a HfScN₂(0 0 1) slab (P4/mmm) was studied in ML-r2SCAN+rVV10, where its surface energy γ equals 1.86 J m⁻².
a Sc₄Ti₃O₁₂(1 1 7) slab (Aea2) was studied in ML-DFT-r2SCAN, where its surface energy γ equals 1.14 J m⁻².
The (100) surface of K2CrO2F4 (Cm) was studied in ML-r2SCAN+rVV10, where its surface energy γ equals 0.28 J m⁻².
a TaMoH₂(0 1 2) slab (Pmmn) was studied in ML-DFT-r2SCAN, where its surface energy γ equals 1.86 J m⁻².
a Li₂TiS₃(6 0 1̄) slab (C2/m) was studied in ML-r2SCAN+rVV10, where its surface energy γ equals 0.57 J m⁻².
The (10-10) surface of AuGeN (P63cm) was studied in ML-DFT-r2SCAN, where its surface energy γ equals 0.74 J m⁻².
Within ML-r2SCAN+rVV10, a β-barium aluminum pentafluoride(0 0 1) slab is found to have a surface energy γ of 0.57 J m⁻².
a Sr₄Pt(0 0 1) slab (P2/m) was studied in ML-r2SCAN+rVV10, where its surface energy γ equals 0.41 J m⁻².
a MgCr₂PdRh₁₂(0 1 0) slab (Cmcm) was studied in ML-DFT-r2SCAN, where its surface energy γ equals 2.05 J m⁻².
The (010) surface of Rb8(ClO2)(Cl3)7 (Pc) was studied in ML-DFT-r2SCAN, where its surface energy γ equals 0.10 J m⁻².
a Sm₄Ga₃Al₅(0 0 1) slab (P2₁/m) was studied in ML-DFT-r2SCAN, where its surface energy γ equals 1.17 J m⁻².
a LaRu₂C₂(1 0 1) slab (Fddd) was studied in ML-DFT-r2SCAN, where its surface energy γ equals 1.63 J m⁻².